# A fitted model's guesses for possibly hypothetical materials

When the N_{O} defect in cubic Ni1 O1 in #216 is calculated with ML-r2SCAN with HSE06 band edges (remark: further charges may be stable), the charge-state transition level (0/1-) referenced to the VBM is 1.6 eV. When As on S's site in Ca2P2S6 in P21/c is calculated with ML-r2SCAN with HSE06 band edges (remark: further charges may be stable), the charge-state transition level (0/1-) referenced to the VBM is 1.8 eV. We ran ML-HSE06 on the Pm_{Ni} defect in trigonal Ni1 O2 in #164 (remark: further charges may be stable; 4f levels left out) and found that its charge-state transition level (0/1-) referenced to the VBM is 1.4 eV. When interstitial I in C6H24I2N4O2 in P21/c is calculated with ML-r2SCAN with HSE06 band edges (remark: further charges may be stable), the charge-state transition level (0/1-) referenced to the VBM is 2.5 eV. When vanadium incorporated on the Zn sublattice in tetragonal P2 Si1 Zn1 in #122 is calculated with ML-DD-RSH-CAM (remark: further charges may be stable), the charge-state transition level (0/1-) referenced to the VBM is 2.0 eV. When the Sb_{Si} defect in monoclinic As1 P1 Si1 Zn1 in #9 is calculated with ML-DD-RSH-CAM (remark: further charges may be stable), the charge-state transition level (0/1-) referenced to the VBM is 1.8 eV. We ran ML-r2SCAN+rVV10 with HSE06 band edges on the Li_{Hg} defect in cubic Hg1 S1 in #216 (remark: further charges may be stable) and found that its charge-state transition level (0/1-) referenced to the VBM is 0.0 eV. When the Sn_{Mn} defect in monoclinic Ga2 Mn1 S1 Se3 in #10 is calculated with ML-r2SCAN+rVV10 with HSE06 band edges (remark: further charges may be stable), the charge-state transition level (0/1-) referenced to the VBM is 1.7 eV. When the Li_{Ca} defect in orthorhombic Ca2 Ge1 O4 in #62 is calculated with ML-DD-RSH-CAM (remark: further charges may be stable), the charge-state transition level (0/1-) referenced to the VBM is 2.9 eV. We ran ML-HSE06 on Cr on Ga's site in Ga2SbAs in I-42d (remark: further charges may be stable) and found that its charge-state transition level (0/1-) referenced to the VBM is 0.5 eV. We ran ML-HSE06 on the Ti_{Nb} defect in monoclinic N1 Nb1 O1 in #12 (remark: further charges may be stable) and found that its charge-state transition level (0/1-) referenced to the VBM is 0.6 eV. When Cr on Mg's site in MgGa2SiAs4 in I-42m is calculated with ML-r2SCAN with HSE06 band edges (remark: further charges may be stable), the charge-state transition level (0/1-) referenced to the VBM is 1.3 eV. When Cl on O's site in Na2(IO3)3 in P-1 is calculated with ML-HSE06 (remark: further charges may be stable), the charge-state transition level (0/1-) referenced to the VBM is 2.6 eV. When the Vac_{Se} defect in orthorhombic Mg3 Mn1 Se4 in #31 is calculated with ML-r2SCAN+rVV10 with HSE06 band edges (remark: further charges may be stable), the charge-state transition level (0/1-) referenced to the VBM is 3.4 eV. We ran ML-r2SCAN+rVV10 with HSE06 band edges on Ag on Ga's site in AgGaTe2 in I-42d (remark: further charges may be stable) and found that its charge-state transition level (0/1-) referenced to the VBM is 0.1 eV. We ran ML-HSE06 on C on N's site in Ca3VN3 in Cmcm (remark: further charges may be stable) and found that its charge-state transition level (0/1-) referenced to the VBM is 0.8 eV.